Estimated by a model fitted to DFT

Ta migration by the interstitial mechanism in SiC [P63mc] (4H, charge +2) was studied in estimated DFT-HSE06, where its migration barrier equals 2.21 eV.
Within ML-predicted DFT-HSE06, C on Zn's site next to Mo on Zn's site in ZnTe [F-43m] is found to have a binding energy (positive if they attract) (between neutral defects) of 0.39 eV.